LiF (100)/AlSe (0001) [P63/mmc] interface
functional: ML-r2SCAN+rVV10 with HSE06 band edges
valence band step from AlSe to LiF: -3.94 eV

hexagonal BN (0001)/trigonal La2O3 (0001) interface, lattice match 2
functional: ML-r2SCAN+rVV10 with HSE06 band edges
valence band step from La2O3 to BN: -0.21 eV

Fm-3m CaS(100) on F-43m BeTe(110)
functional: ML-r2SCAN+rVV10 with HSE06 band edges
valence band step from BeTe to CaS: -0.97 eV

P41212 MgAs4(100) on P-3m1 ZrS2(0001)
functional: ML-r2SCAN+rVV10 with HSE06 band edges
valence band step from ZrS2 to MgAs4: 1.03 eV

BaS (100)/Ca2Ta2O7 (110) interface
functional: ML-r2SCAN+rVV10 with HSE06 band edges
valence band step from Ca2Ta2O7 to BaS: 0.67 eV

Xe (110)/Ca2Si (001) interface
functional: ML-r2SCAN+rVV10 with HSE06 band edges
valence band step from Ca2Si to Xe: -5.72 eV

Pnma Sr2Sn(001) on F-43m ZnSe(110)
functional: ML-r2SCAN+rVV10 with HSE06 band edges
valence band step from ZnSe to Sr2Sn: 1.73 eV

F-43m ScPdSb(110) on Cmcm Gd3NbO7(100)
functional: ML-r2SCAN+rVV10 with HSE06 band edges
remark: 4f levels left out
valence band step from Gd3NbO7 to ScPdSb: 3.95 eV

AlGaAs2 (100) [zincblende (110)]/TiO2 (112) [I41/amd] interface
functional: ML-r2SCAN+rVV10 with HSE06 band edges
valence band step from TiO2 to AlGaAs2: 3.13 eV

BAs (110)/MgMoO4 (110) interface
functional: ML-r2SCAN+rVV10 with HSE06 band edges
valence band step from MgMoO4 to BAs: 3.72 eV

Ta2O5 (100)/Si (110) interface
functional: ML-r2SCAN+rVV10 with HSE06 band edges
valence band step from Si to Ta2O5: -3.67 eV

Fm-3m RbF(100) on I4/mmm Ba2ZrO4(001)
functional: ML-r2SCAN+rVV10 with HSE06 band edges
valence band step from Ba2ZrO4 to RbF: -3.37 eV